## Sr23PdSn4O32 [Cmmm], (100) slab
ML-r2SCAN results
ionization potential: 3.25 eV

## La2Cu2Ti3O10 [Cmce], (100) slab
ML-r2SCAN results
ionization potential: 5.26 eV

## NbOCl [C2/m], (110) slab
ML-r2SCAN results
ionization potential: 4.88 eV

## NaAlO2 [Fd-3m], (111) slab
ML-r2SCAN results
ionization potential: 3.64 eV

## GeSe2 [Pnnm], (110) slab
ML-r2SCAN results
ionization potential: 5.75 eV

## GeMo2O8 [P2/c], (010) slab
ML-r2SCAN results
ionization potential: 8.95 eV

## NaLiSrS2 [P3m1], (01-12) slab
ML-r2SCAN+rVV10 results
ionization potential: 4.65 eV

## CsRbZnSnTe4 [I222], (110) slab
ML-r2SCAN+rVV10 results
ionization potential: 3.34 eV

## Ba2FeSbO6 [Fm-3m], (100) slab
ML-r2SCAN+U+rVV10 results
ionization potential: 4.05 eV

## LiGdCl4 [I4_1/a], (100) slab
ML-r2SCAN results
ionization potential: 8.13 eV

## CrPSe2S2 [C2/m], (20-1) surface
ML-r2SCAN+rVV10 results
ionization potential: 5.84 eV

## Sc4ZrO2N4 [C2/m], (131) slab
ML-r2SCAN results
ionization potential: 4.23 eV

## Sc2O3 [R-3c], (0001) slab
ML-r2SCAN results
ionization potential: 5.04 eV

## AlSiTe [R-3m], (0001) slab
ML-r2SCAN+rVV10 results
ionization potential: 4.97 eV

## CH6GeI3N3 [P21/c], (010) surface
ML-r2SCAN+rVV10 results
ionization potential: 5.76 eV

## LiZnAlSb2 [P-4m2], (110) slab
ML-r2SCAN+rVV10 results
ionization potential: 4.49 eV